Machine-learning estimates, not calculations

formula, symmetry, case, theory, remark, result
diamond, -, As-on-C substitution and F at an interstitial site on neighbouring sites, estimated HSE06, -, charge-neutral pair binding energy 5.98 eV
wurtzite GaN, P63mc, single Cl interstitial as a nearest neighbour of the C_i defect, ML-predicted HSE06, shallow levels aren't counted, +2/+1 ionization level above the VBM 0.83 eV
SiC, -, "Sc_Si + V_Si complex carrying total charge -2, 3C", ML-estimated HSE06, -, migration barrier 3.93 eV
"hafnon, HfSiO4", -, Mo_Si-Re_Hf pair, ML-predicted HSE06, -, "energy lowering upon pairing, Mo_Si(0) + Re_Hf(0) → Mo_Si–Re_Hf(0) 0.86 eV"